ML estimates for real and hypothetical materials (not calculations).

* Ba2Cu3SeSb4 in P-4m2: ML-r2SCAN imaginary dielectric function ε_2 (interband only) at 0.5 eV 43.2
* Nb3AsB8 in P6/mmm: ML-r2SCAN imaginary dielectric function ε_2 (interband only) at 0.5 eV 83
* NiPt5Sb in P4/mmm: ML-r2SCAN imaginary dielectric function ε_2 (interband only) at 0.5 eV 83
* LaNiCuAl5 in P4mm: ML-r2SCAN imaginary dielectric function ε_2 (interband only) at 0.5 eV 44.3
* Zr2Co2N in C2/c: ML-r2SCAN imaginary dielectric function ε_2 (interband only) at 0.5 eV 61
* Ni5SiP in P4/mmm: ML-r2SCAN imaginary dielectric function ε_2 (interband only) at 0.5 eV 39.1
* Ca2Pd2Ge in P4/mbm: ML-r2SCAN imaginary dielectric function ε_2 (interband only) at 0.5 eV 46
* Mg3Sn8Ge6 in P6_3/m: ML-r2SCAN imaginary dielectric function ε_2 (interband only) at 0.5 eV 39.2